crystal, method, remark, p-type Schottky barrier [eV]
3C-Ag(111)/orthorhombic Sr₂SnS₄(100) contact, ML-r²SCAN+rVV10 with HSE06 band edges, this method failed a lab check, 2.45